Estimates, from a fitted model

For each compound: ML-estimated hardness H [GPa]; ML-estimated bulk modulus K [GPa]; ML-estimated thermal conductivity [W/(m K)]; ML-estimated enthalpy of formation from the elements [eV/atom]
Te0.71Se0.29: 0.88 19.3 1.37 -0.04
K0.6Rb0.4F: 0.349 30.2 2.25 -2.9
SrGdAgS3: 2.14 59 1.08 -1.8
GdInSiNiAg7: 3.08 96 20.5 -0.16
V6Ni6C: 8.3 230 4.91 -0.28
TiFeCoNi: 3.46 168 31.1 -0.29
Pt0.86Os0.14 (P63/mmc): 1.42 289 28.3 0.06
Mn0.94Fe2.06Al: 5.7 162 10.7 -0.15